- Np1 O6 Te1 (Cc, monoclinic): ML-HSE06, on the structure from r²SCAN+U electronic permittivity 4.3
- Cu2 O5 Sc2 Se2 Sr3 (I4/mmm, tetragonal): ML-DFT (r2SCAN) electronic permittivity 5.4
- Ba1 Fe2 O8 P2 (P2₁/c, monoclinic): ML-hybrid DFT (HSE06) electronic permittivity 2.9
- Ca1 N2 Ni2 O8 (Pc, monoclinic): ML-r²SCAN+U and HSE06 electronic permittivity 3.0